{"formula": "TiV2Au", "sg": "P42/mmc", "xc": "ML-r²SCAN", "average linear thermal expansion coefficient at 300 K [10⁻⁶/K]": 9.1}
{"formula": "VCr3B8", "sg": "Cm", "xc": "ML-r2SCAN, quasi-harmonic to first order", "r2SCAN-calculated average linear thermal expansivity at T = 300 K [10⁻⁶/K]": 5.7}
{"formula": "CdAl2Se4", "sg": "P-6m2", "xc": "ML-r2SCAN, quasi-harmonic to first order", "r2SCAN-calculated average linear thermal expansivity at T = 300 K [10⁻⁶/K]": 9.1}
{"formula": "Sc3O4", "sg": "I-43d", "xc": "ML-r2SCAN+rVV10, quasi-harmonic to first order", "r2SCAN-calculated average linear thermal expansivity at T = 300 K [10⁻⁶/K]": 12.7}
{"formula": "ScCaAsO6", "sg": "P6322", "xc": "ML-r2SCAN, quasi-harmonic to first order", "r2SCAN-calculated average linear thermal expansivity at T = 300 K [10⁻⁶/K]": 6.3}
{"formula": "BiAsO3", "sg": "Pnma", "xc": "ML-r²SCAN", "average linear thermal expansion coefficient at 300 K [10⁻⁶/K]": 15.1}
{"formula": "Zr3Ag4Mg2", "sg": "Cccm", "xc": "ML-r2SCAN+rVV10, quasi-harmonic to first order", "r2SCAN-calculated average linear thermal expansivity at T = 300 K [10⁻⁶/K]": 12.8}
{"formula": "Ba2(SO4)2·H2O", "sg": "P21/m", "xc": "ML-r2SCAN, quasi-harmonic to first order", "r2SCAN-calculated average linear thermal expansivity at T = 300 K [10⁻⁶/K]": 17.3}
{"formula": "BaSnGe3O9", "sg": "P-6c2", "xc": "ML-r²SCAN", "average linear thermal expansion coefficient at 300 K [10⁻⁶/K]": 3.0}
{"formula": "YTa2GaO8", "sg": "P-4n2", "xc": "ML-r2SCAN, quasi-harmonic to first order", "r2SCAN-calculated average linear thermal expansivity at T = 300 K [10⁻⁶/K]": 5.5}
{"formula": "HfPt3", "sg": "Pm-3m", "xc": "ML-r²SCAN", "average linear thermal expansion coefficient at 300 K [10⁻⁶/K]": 8.4}
{"formula": "YFe6Co4Ge6", "sg": "I41/a", "xc": "ML-r²SCAN", "average linear thermal expansion coefficient at 300 K [10⁻⁶/K]": 12.3}
{"formula": "Zn2Si3O8", "sg": "P4332", "xc": "ML-r²SCAN", "average linear thermal expansion coefficient at 300 K [10⁻⁶/K]": 4.3}
{"formula": "CaSm2Ga2B6O16", "sg": "C2/c", "xc": "ML-r2SCAN, quasi-harmonic to first order", "r2SCAN-calculated average linear thermal expansivity at T = 300 K [10⁻⁶/K]": 6.3}
{"formula": "Bi2Cr2C3", "sg": "C2/m", "xc": "ML-r2SCAN, quasi-harmonic to first order", "r2SCAN-calculated average linear thermal expansivity at T = 300 K [10⁻⁶/K]": 8.9}
{"formula": "MgBe3Se4", "sg": "P-43m", "xc": "ML-r²SCAN", "average linear thermal expansion coefficient at 300 K [10⁻⁶/K]": 7.6}
{"formula": "YZn4CuTe5S", "sg": "I-4", "xc": "ML-r2SCAN+rVV10", "average linear thermal expansion coefficient at 300 K [10⁻⁶/K]": 7.6}
{"formula": "Hf4Zr4B3C3", "sg": "Pm-3m", "xc": "ML-r2SCAN, quasi-harmonic to first order", "r2SCAN-calculated average linear thermal expansivity at T = 300 K [10⁻⁶/K]": 5.5}
{"formula": "Y4CuTe3", "sg": "Cmmm", "xc": "ML-r2SCAN+rVV10, quasi-harmonic to first order", "r2SCAN-calculated average linear thermal expansivity at T = 300 K [10⁻⁶/K]": 11.6}
{"formula": "BaZnO2", "sg": "Pna21", "xc": "ML-r²SCAN", "average linear thermal expansion coefficient at 300 K [10⁻⁶/K]": 8.1}
{"formula": "Ba8CoFe6PrO24", "sg": "Fmm2", "xc": "ML-r2SCAN, quasi-harmonic to first order", "r2SCAN-calculated average linear thermal expansivity at T = 300 K [10⁻⁶/K]": 14.3}
{"formula": "In6C4S15", "sg": "R-3m", "xc": "ML-r2SCAN+rVV10, quasi-harmonic to first order", "r2SCAN-calculated average linear thermal expansivity at T = 300 K [10⁻⁶/K]": 13.4}
{"formula": "LaNbSe4", "sg": "P2/c", "xc": "ML-r2SCAN+rVV10", "average linear thermal expansion coefficient at 300 K [10⁻⁶/K]": 12.0}
{"formula": "TiCrB4", "sg": "Immm", "xc": "ML-r2SCAN, quasi-harmonic to first order", "r2SCAN-calculated average linear thermal expansivity at T = 300 K [10⁻⁶/K]": 5.8}
{"formula": "Sr3Rh3NbSi2O14", "sg": "P321", "xc": "ML-r2SCAN+U", "average linear thermal expansion coefficient at 300 K [10⁻⁶/K]": 6.2}
{"formula": "Ta2W3Re2", "sg": "I4/mmm", "xc": "ML-r2SCAN, quasi-harmonic to first order", "r2SCAN-calculated average linear thermal expansivity at T = 300 K [10⁻⁶/K]": 4.6}
{"formula": "CsSrSb", "sg": "P4/nmm", "xc": "ML-r²SCAN", "average linear thermal expansion coefficient at 300 K [10⁻⁶/K]": 18.9}
{"formula": "HfSiOTe3", "sg": "Cmmm", "xc": "ML-r2SCAN, quasi-harmonic to first order", "r2SCAN-calculated average linear thermal expansivity at T = 300 K [10⁻⁶/K]": 12.3}
{"formula": "Co(SO4)2", "sg": "P1", "xc": "ML-r²SCAN", "average linear thermal expansion coefficient at 300 K [10⁻⁶/K]": 19.2}
{"formula": "IrPd2Ni", "sg": "R-3m", "xc": "ML-r2SCAN, quasi-harmonic to first order", "r2SCAN-calculated average linear thermal expansivity at T = 300 K [10⁻⁶/K]": 10.5}
{"formula": "Sc4MnS8", "sg": "R-3m", "xc": "ML-r2SCAN, quasi-harmonic to first order", "r2SCAN-calculated average linear thermal expansivity at T = 300 K [10⁻⁶/K]": 14.3}
{"formula": "PtO2", "sg": "C2221", "xc": "ML-r²SCAN", "average linear thermal expansion coefficient at 300 K [10⁻⁶/K]": 4.6}